Rough figures, taken from calculations and perturbed at random

Within approximate HSE06, the Al_Hf-Ca_Hf complex in monoclinic HfO2 (remark: the host may rearrange around Al_Hf–Ca_Hf(0); the host may rearrange around Al_Hf–Ca_Hf(-1)) is found to have a transition level above valence band (0/-1) of 0.85 eV.